Values estimated by a neural network for real and hypothetical materials (not first-principles results)

Cr2SrO7 in P4_2/nmc, no. 137 by ML-DFT-r2SCAN (remark: without LO-TO splitting) -> highest zone-center phonon frequency 1054 cm⁻¹
MoNbAlO7 in P-3m1, no. 164 by ML-r2SCAN+rVV10 (remark: without LO-TO splitting) -> highest zone-center phonon frequency 1029 cm⁻¹
Fe7Mo6 μ phase by ML-DFT-r2SCAN (remark: without LO-TO splitting) -> highest zone-center phonon frequency 349 cm⁻¹
CaO2F6 in P-1, no. 2 by ML-r2SCAN+rVV10 (remark: without LO-TO splitting) -> highest zone-center phonon frequency 1492 cm⁻¹
ThLa2O5 in C2/c by ML-DFT-r2SCAN (remark: without LO-TO splitting) -> highest zone-center phonon frequency 610 cm⁻¹
SrAcAgTe3 in Cmcm by ML-r2SCAN+rVV10 (remark: without LO-TO splitting) -> highest zone-center phonon frequency 138 cm⁻¹
Zn2LaAcSb2O2 in P4/nmm, no. 129 by ML-r2SCANh (remark: without LO-TO splitting) -> highest zone-center phonon frequency 413 cm⁻¹
Ni2SrO3 in P-3m1, no. 164 by ML-DFT-r2SCAN (remark: without LO-TO splitting) -> highest zone-center phonon frequency 553 cm⁻¹
AuLaAs in I422, no. 97 by ML-DFT-r2SCAN (remark: without LO-TO splitting) -> highest zone-center phonon frequency 176 cm⁻¹
C5H5BrCuN2O3 in C2/c, no. 15 by ML-r2SCAN+rVV10 (remark: without LO-TO splitting) -> highest zone-center phonon frequency 3488 cm⁻¹
Zn2SiO4 in P-3m1, no. 164 by ML-DFT-r2SCAN (remark: without LO-TO splitting) -> highest zone-center phonon frequency 1040 cm⁻¹
Zr3Hf5Ca3C5O7 in P4/nmm, no. 129 by ML-DFT-r2SCAN (remark: without LO-TO splitting) -> highest zone-center phonon frequency 739 cm⁻¹